single-layer Bi2Te3/CoSi2(111) / ML-r2SCAN+rVV10 / unrelaxed work of separation W_sep 0.63 J/m2
Al28Si6P21 (space group #51) / ML-r²SCAN / ΔE_f -0.51 eV/atom
KRbAsBr5 (space group #143) / ML-r2SCAN+rVV10 / ΔE_f -1.23 eV/atom
K6FeAl8 (space group P-1) / ML-r²SCAN / K_0 16.1 GPa
BiSc2NbO8 (space group Cmmm) / ML-r²SCAN / ε_∞ 5.40
interface between RhTe and 4H-SiC(0001) / ML-r2SCAN with HSE06 band edges (remark: this method failed a lab check) / n-type barrier height 1.05 eV
amorphous Si70Y30 oxide / ML-r2SCAN+rVV10 (remark: a learned potential made the glass) / density (d) 3.22 g/cm³
Y2Au3Zn6 (space group P-62m) / ML-r²SCAN / ħω_p 4.57 eV
AsMnO(PO4) (space group #14) / ML-r2SCAN+U and HSE06 / ε_∞ 2.89
AgGeAs2 (space group P-6m2) / ML-r²SCAN / estimated energy gap 0.00 eV
BaLi2Te2 (space group #2) / ML-r2SCAN+rVV10 / electron effective mass m* 0.54 m_e
amorphous Nb2Ti2O9 on Si / ML-r2SCAN with hybrid band edges (remark: a learned potential made the glass; this method failed a lab check) / conduction band offset (barrier for electrons) 0.15 eV